1. CuGe2O7Sr2 (#113): ML-HSE06 estimated E_g (direct) 3.73 eV
2. GeN4Zr2 (#11): ML-HSE06 estimated E_g (direct) 2.14 eV
3. BaClF (#129): ML-r2SCAN estimated E_g (direct) 6.06 eV
4. O8SiZr3 (#121): ML-HSE06 estimated E_g (direct) 5.75 eV
5. CdGeMgO4 (#62): ML-r2SCAN+U+rVV10 estimated E_g (direct) 2.88 eV
6. Na2SrZrF8 (I-4m2): ML-HSE06 estimated E_g (direct) 8.71 eV
7. F12HfSr2Zr (#63): ML-r2SCAN estimated E_g (direct) 7.07 eV
8. KNiO2 (I-42d): ML-r2SCAN estimated E_g (direct) 1.14 eV